TbSn2Ge4S8 (R-3) / ML-r2SCAN / second-order elastic constant C33 52 GPa